Predictions of a model fitted to DFT for materials that may not exist.

FeNiCuAl (F-43m) by ML-hybrid DFT (HSE06) => predicted band gap 0.0 eV
C14H20Br3ClN2 (C2/c) by ML-hybrid DFT (HSE06) => predicted band gap 4.0 eV